Formula  Symmetry  Theory  Result
ScP on GaAs(110)  -  ML-r2SCAN  γ_int 0.58 J/m^2
ZnSnN2  Cmmm  ML-GW (G₀W₀@r²SCAN)  predicted energy band gap 0.95 eV
HfSb₄Zn₄Zr₃  Cmmm, no. 65  ML-r2SCAN  bulk resistivity at room temperature 35.4 uOhm cm
Cd₃MgSe₄  Pmn2₁, no. 31  ML-r²SCAN+rVV10  heat of formation -0.91 eV atom⁻¹